Estimated by a model fitted to DFT

Q: What does ML-predicted r2SCAN+rVV10 give for the interface between Ag(001) and NaTaO3(120) (remark: this method failed a lab check: a work of adhesion's change between two substrates)?
A: The work of separation is 0.5 J m⁻².

Q: What does ML-predicted r2SCAN+rVV10 give for V3B2(100)/CsF(100) (remark: this method failed a lab check: work of separation)?
A: The work of separation is 0.9 J m⁻².

Task: estimate the ML-predicted r2SCAN+rVV10 result for R-3m Y2C(0001) on P63/mmc MnBi(10-10).
Answer: work of separation 1.9 J m⁻²

Task: estimate the ML-predicted r2SCAN+rVV10 result for Cu(111)/PdS(001) (remark: this method failed a lab check: work of separation).
Answer: work of separation 2.1 J m⁻²

Task: estimate the ML-predicted r2SCAN+rVV10 result for the interface between Rh(001) and B-ended Ta2B(001) (remark: this method has passed no lab check, and failed one on pairs that react).
Answer: work of separation 5.6 J m⁻²

Task: estimate the ML-predicted r2SCAN+rVV10 result for the interface between Sc(0001) and MoC(10−11) (remark: this method has passed no lab check, and failed one on pairs that react).
Answer: work of separation 3.8 J m⁻²

Task: estimate the ML-predicted r2SCAN+rVV10 result for Li(110)/Ti(10-11).
Answer: work of separation 1.9 J m⁻²

Q: What does ML-predicted r2SCAN+rVV10 give for TaN(11-20) (P-62m)/GaO2H(100) (remark: this method failed a lab check: work of separation)?
A: The work of separation is 1.6 J m⁻².

Task: estimate the ML-predicted r2SCAN+rVV10 result for VP(10-10)/NbC(100).
Answer: work of separation 2.3 J m⁻²

Q: What does ML-predicted r2SCAN+rVV10 give for HfH2(101)/Nb6C5(11-1)?
A: The work of separation is 3.2 J m⁻².

Q: What does ML-predicted r2SCAN+rVV10 give for Ti5Al2C3(0001)/BaCO3(001) (remark: this method failed a lab check: work of separation)?
A: The work of separation is 0.9 J m⁻².

Q: What does ML-predicted r2SCAN+rVV10 give for MgAu(110)/Fe2O3(10-11) (remark: this method failed a lab check: work of separation)?
A: The work of separation is 2.2 J m⁻².

Task: estimate the ML-predicted r2SCAN+rVV10 result for LaYO3(100)/RbN3(112).
Answer: work of separation 0.9 J m⁻²

Task: estimate the ML-predicted r2SCAN+rVV10 result for Ti6O(0001)/NiSb(0001).
Answer: work of separation 4.3 J m⁻²

Task: estimate the ML-predicted r2SCAN+rVV10 result for Fm-3m Co2MnSn(100) on Fdd2 Sr3As4(110) (remark: this method failed a lab check: work of separation).
Answer: work of separation 2.4 J m⁻²

Q: What does ML-predicted r2SCAN+rVV10 give for Cmcm FeAl6(111) on P63/mmc Cr2AlC(0001)?
A: The work of separation is 4.4 J m⁻².

Q: What does ML-predicted r2SCAN+rVV10 give for LuRh2(111)/BaCO3(100) (remark: this method failed a lab check: work of separation)?
A: The work of separation is 1.4 J m⁻².

Task: estimate the ML-predicted r2SCAN+rVV10 result for TiSi2(001) (Fddd)/NaF(100) (remark: this method failed a lab check: work of separation).
Answer: work of separation 0.5 J m⁻²

Q: What does ML-predicted r2SCAN+rVV10 give for P-3m1 PdTe2(0001) on I222 Ag2BaSnS4(100) (remark: this method failed a lab check: work of separation)?
A: The work of separation is 0.4 J m⁻².

Task: estimate the ML-predicted r2SCAN+rVV10 result for NdCd(111)/Li3Sb(111) (remark: this method failed a lab check: work of separation).
Answer: work of separation 1.2 J m⁻²

Task: estimate the ML-predicted r2SCAN+rVV10 result for Al(100)/CaGeN2(001) (remark: this method failed a lab check: work of separation).
Answer: work of separation 2.1 J m⁻²

Q: What does ML-predicted r2SCAN+rVV10 give for Imma BaPbO3(121) on F-43m TiPtGe(110)?
A: The work of separation is 4.2 J m⁻².

Task: estimate the ML-predicted r2SCAN+rVV10 result for Ni2In3(10-10)/V(110).
Answer: work of separation 3.6 J m⁻²

Q: What does ML-predicted r2SCAN+rVV10 give for Pd7Se2(001)/TiO2(112) (I41/amd) (remark: this method failed a lab check: work of separation)?
A: The work of separation is 0.8 J m⁻².

Q: What does ML-predicted r2SCAN+rVV10 give for K2PtS2(011)/Bi2Se3(0001)?
A: The work of separation is 0.3 J m⁻².

Task: estimate the ML-predicted r2SCAN+rVV10 result for Pt2Ge(10-11)/Ag2BaGeS4(001) (remark: this method failed a lab check: work of separation).
Answer: work of separation 1.1 J m⁻²

Q: What does ML-predicted r2SCAN+rVV10 give for Mg(0001)/Co2FeAl(100)?
A: The work of separation is 3.1 J m⁻².

Task: estimate the ML-predicted r2SCAN+rVV10 result for the interface between La(001) and MgO(110) (remark: this method failed a lab check: a work of adhesion's change between two substrates).
Answer: work of separation 1.9 J m⁻²

Q: What does ML-predicted r2SCAN+rVV10 give for ZrSi2(021)/KN3(112) (remark: this method failed a lab check: work of separation)?
A: The work of separation is 0.4 J m⁻².

Q: What does ML-predicted r2SCAN+rVV10 give for CdP2(110)/MgGeN2(010)?
A: The work of separation is 0.8 J m⁻².

Task: estimate the ML-predicted r2SCAN+rVV10 result for Pm-3n V3Sn(110) on Fm-3m Ag(111).
Answer: work of separation 2.8 J m⁻²

Task: estimate the ML-predicted r2SCAN+rVV10 result for Pd4Se(100)/Ti(0001).
Answer: work of separation 5.4 J m⁻²